Neural-network predictions for materials that may not exist (not simulated directly)

[ML-r2SCAN] CuRuSi in Cmcm: bulk modulus divided by modulus of rigidity = 2.3
[ML-r²SCAN+U shifted to the HSE06 gap] Ce4Cs3F24LiTl8 in P2/m: zero-frequency electronic refractive index = 1.7
[ML-r2SCAN] YZr2Zn6 in P6/mmm: A^U = 0.3
[ML-HSE06] K9Ca5InBr10F10 in I4: predicted fundamental gap including spin–orbit effects = 4.6 eV
[ML-r2SCAN] CeTiC2 in R-3m: cohesion energy = 6.5 eV per atom
[ML-r2SCAN] Rh2SiTlZn in Cm: elastic stiffness C44 = 41 GPa
[ML-r2SCAN] Ag13Al4BaRh in Pmma: electronic density of states at the Fermi level N(EF) = 0.35 per eV per atom
[ML-r2SCAN] Ge2In3IrZr3 in P-31m: abs. cross section per particle volume (small sphere in water, 400–700 nm) = 11 μm²/μm³
[ML-r2SCAN] Co4Ge5Pt in P4/mmm: resistivity–mean free path product along the best axis = 11 ×10⁻¹⁶ Ω m²
[ML-r²SCAN shifted to the HSE06 gap] MgAlON in Pbcm: ideal solar cell efficiency for a 0.5 μm thick absorber with direct absorption only = 0 %
[ML-r2SCAN] LaHf2Ru2 in I4/mmm: RMS Fermi velocity = 4.1 ×10⁵ m/s
[ML-r2SCAN] Co2Ge4Ni9 in I-42m: localised surface plasmon Q factor (−ε1/ε2) for 633 nm light = 0.3
[ML-r2SCAN] Al2MgTi9 in Pmm2: abs. cross section per particle volume (small sphere in water, 700–1350 nm) = 4.5 μm²/μm³
[ML-r2SCAN] Ga3Nb2Ti3W4 in P4/nmm: electronic density of states at the Fermi level N(EF) = 0.7 per eV per atom
[ML-r2SCAN] UAlPSc in P4/nmm: density = 6.7 g/cm^3
[ML-r²SCAN+rVV10] Sn9Bi6As5S12O in P422: θD = 208 K
[ML-r²SCAN shifted to the HSE06 gap] O12SSe2Sr3 in I4_1/a: ordinary refractive index at 589 nm = 1.7
[ML-r2SCAN] Pd2AgZn in P4/mmm: minimum unscreened plasma energy over polarizations = 6.4 eV
[ML-r2SCAN] BiGaZr5 in I4/mmm: largest principal plasma frequency = 3.1 eV
[ML-r²SCAN+rVV10] AlIrSr4 in P2/m: interband ε2 at 0.75 eV = 33
[ML-r2SCAN] As2IrNiY in P4/nmm: sound velocity vT (shear mode) = 2.2 km/s
[ML-r2SCAN] B2Co9Ge4 in I-42m: cohesion energy = 4.8 eV per atom
[ML-r2SCAN] F2FeI42In7Ru7 in R-3: elastic stiffness C44 = 9 GPa
[ML-HSE06 with spin–orbit coupling] MgS0.125Se0.0625Te0.8125/CdxMg1−xTe (x = 0.25) interface on GaSb(001): predicted band gap of Cd0.25Mg0.75Te = 2.3 eV
[ML-HSE06 with spin–orbit coupling] InxGa1−xAs (x = 0.4375)/Cd0.375Mg0.625S0.875Se0.125 interface on GaP(001): predicted band gap of In0.4375Ga0.5625As = 0.8 eV
[ML-r2SCAN] Ag2ErGdSn2 in P6_3mc: figure of merit ρ0λ = 89 ×10⁻¹⁶ Ω m²
[ML-r2SCAN] CaSc2Ti8Nb2O2 in P4/mmm: cohesion energy = 5.2 eV per atom
[ML-r²SCAN+rVV10] orthorhombic SiSe2 (010)/orthorhombic SrGd2O4 (100) stack: interfacial dipole shift = 0.2 eV
[ML-r2SCAN] Ga2InSn in R-3m: width of the energy range where the principal components of Re ε differ in sign = 0.00 eV
[ML-r²SCAN+rVV10 with HSE06 band edges] cubic RhSi (110) on top of cubic InAs (100) (remark: this method failed a lab check): p-type barrier height = 0.4 eV
[ML-r2SCAN] Ga2O6PdSr in Pnma: density = 5.8 g/cm^3
[ML-r²SCAN+rVV10] Mg2SbP in P321: sound velocity vT (shear mode) = 2.8 km/s